Machine-learning estimates, not calculations

ML-HSE06 predicts that an extra, interstitial Cu atom paired with an extra, interstitial Li atom in anatase TiO2 has a complex binding energy for total charge +3 of -0.1 eV.

ML-HSE06 gives carbon replacing an oxygen atom next to a Se_O substitution in monoclinic ZrO2 a binding energy for C_O(+4) + Se_O(0) → C_O–Se_O(+4) of 0.99 eV.

ML-predicted HSE06 gives B on the Ge site next to a Cr interstitial in Ge-I a binding energy (positive if they attract) (between neutral defects) of 1.15 eV.

ML-predicted HSE06 gives Si replacing a B atom next to interstitial Co in bulk hexagonal BN an energy lowering upon pairing, Si_B(-1) + Co_i(0) → Si_B–Co_i(-1) of 1.39 eV.

ML-HSE06 gives an extra Cu atom between lattice sites and Nb on the Zn sublattice side by side in zinc-blende ZnTe a fixed-charge binding energy for Nb_Zn(-1) + Cu_i(+1) → Nb_Zn–Cu_i(0) of 0.7 eV.

ML-predicted HSE06 gives a Fe_Ce substitution next to sodium at a cerium site in ceria (CeO2) (space group Fm-3m) a binding energy with pair and constituents neutral of 1 eV.

ML-predicted HSE06 predicts that substitutional Se on the S site and Mg on the Mo sublattice side by side in bulk 2H-MoS2 has a binding energy (positive if they attract) (Fermi level at mid-gap) of 0.06 eV.

ML-predicted HSE06 predicts that Pt replacing a Si atom beside Ge in place of one Si atom in silicon has a binding energy (positive if they attract) (Fermi level at mid-gap) of 0.1 eV.

estimated HSE06 predicts that P on Cu's site next to Re on Cu's site in cuprite Cu2O has an energy released by the reaction P_Cu(+1) + Re_Cu(+1) → P_Cu–Re_Cu(+2) of 0.34 eV.

ML-predicted HSE06 predicts that the Cr_i defect and substitutional C on the O site on neighbouring sites in theta-Al2O3 has a binding energy (positive if they attract) (C_O(-1) + Cr_i(+1) → C_O–Cr_i(0)) of 2.24 eV.

surrogate HSE06 predicts that the In_Y-V_O complex in C-type Y2O3 has a defect-pair binding energy for In_Y(0) + v_O(+1) → In_Y–v_O(+1) of 0.41 eV.

surrogate HSE06 predicts that Li on the Hf sublattice paired with B occupying one Hf site at nearest-neighbour distance in polar orthorhombic HfO2 has a neutral-state association energy of 1.52 eV.

ML-predicted HSE06 gives the V_C-Cr_i pair in 4H-SiC an energy lowering upon pairing, v_C(0) + Cr_i(+1) → v_C–Cr_i(+1) of 2.9 eV.

estimated HSE06 gives Ge substituting for W next to Li substituting for W in 2H-WS2 (space group P63/mmc) a binding energy associated with Ge_W(0) + Li_W(-1) → Ge_W–Li_W(-1) of 0.69 eV.

ML-predicted HSE06 gives a complex of lanthanum substituting for strontium and a lithium interstitial in tetragonal SrTiO3 (space group I4/mcm) a charge-conserving binding energy for La_Sr(+1) + Li_i(+1) → La_Sr–Li_i(+2) of -0.17 eV.

ML-predicted HSE06 gives a nearest-neighbor pair of a Te_O substitution and Si substituting for Ge in quartz-type GeO2 a binding energy for Si_Ge(0) + Te_O(+3) → Si_Ge–Te_O(+3) of 0.4 eV.

ML-HSE06 gives the first-neighbour pair formed by a single N atom replacing O and S substituting for O in B4 ZnO an association energy for N_O(-1) + S_O(0) → N_O–S_O(-1) of -0.02 eV.

surrogate HSE06 predicts that Be occupying one In site as a nearest neighbour of one H atom in an interstitial position in bixbyite In2O3 has a binding energy with pair and constituents neutral of 2.57 eV.

ML-HSE06 predicts that an extra O atom between lattice sites adjacent to one Nb atom in place of a host Zn atom in InGaZnO4 (space group P2/m) (an ordered alloy) has a reaction energy gain for Nb_Zn(+3) + O_i(0) → Nb_Zn–O_i(+3) of 0.29 eV.

ML-estimated HSE06 predicts that the N_S-N_S pair in zinc-blende ZnS (space group F-43m) has a Fermi-level-dependent binding energy at mid-gap of -0.31 eV.

ML-HSE06 gives one N atom in place of a host O atom adjacent to one Si atom in place of a host Zr atom in HfZrO4 (space group Pc) (an ordered alloy) a binding energy (positive if they attract) (N_O(+5) + Si_Zr(+1) + h⁺ → N_O–Si_Zr(+7)) of 3.07 eV.

surrogate HSE06 gives substitutional iron on the gallium sublattice next to an extra, interstitial fluorine atom in zinc-blende GaAs a binding energy (attraction positive) for Fe_Ga(0) + F_i(0) → Fe_Ga–F_i(0) of 0.44 eV.

ML-predicted HSE06 predicts that a single Mn atom replacing Ga immediately neighbouring the Al-on-Ga substitution in beta-Ga2O3 (space group C2/m) has a stabilization energy of the pair in Al_Ga(0) + Mn_Ga(+1) → Al_Ga–Mn_Ga(+1) of 0.02 eV.

ML-predicted HSE06 gives a nearest-neighbor pair of an extra, interstitial O atom and a Li interstitial in α-quartz SiO2 a stabilization energy of the pair in Li_i(+1) + O_i(0) → Li_i–O_i(+1) of 0.24 eV.

surrogate HSE06 gives interstitial Al paired with an extra, interstitial Co atom in zinc-blende AlAs (space group F-43m) a binding energy (positive if they attract) (Fermi level at the conduction band's bottom) of 0.55 eV.

surrogate HSE06 predicts that a single Y atom replacing Sc next to interstitial C in cubic Sc2O3 has a charge-neutral pair binding energy of 0.3 eV.

ML-predicted HSE06 gives the nearest-neighbour pair of the Ga_i defect and Se substituting for N in wurtzite GaN a binding energy (positive if they attract) (Se_N(+1) + Ga_i(+1) + e⁻ → Se_N–Ga_i(+1)) of -0.18 eV.

ML-HSE06 gives the N_C-O_i pair in cubic diamond (C) a binding energy when E_F lies at mid-gap of 2.04 eV.

ML-estimated HSE06 predicts that a complex of a P atom occupying a N site and substitutional P on the Si sublattice in β-Si3N4 has a binding energy (positive if they attract) (P_N(0) + P_Si(-3) → P_N–P_Si(-3)) of 1.76 eV.

estimated HSE06 predicts that a complex of a B atom occupying a Sn site and a Cl atom occupying an O site in rutile SnO2 has a binding energy at E_F = the conduction band's bottom of 1.69 eV.

ML-predicted HSE06 gives an interstitial Fe atom and Se substituting for Si side by side in SiGe, ordered as zinc blende (the real alloy is random) a binding energy (positive if they attract) (Se_Si(+1) + Fe_i(+1) → Se_Si–Fe_i(+2)) of 0.15 eV.

ML-HSE06 gives a complex of Sb on the La site and a H interstitial in hexagonal La2O3 a binding energy for E_F pinned at mid-gap of 0.28 eV.